Estimated by a model fitted to DFT

estimated HSE06 predicts that an interstitial Na atom adjacent to the V_O defect in monoclinic HfO2 in P21/c (remark: shallow levels aren't counted) has a transition level for 0/-1 relative to the VBM of 5.18 eV.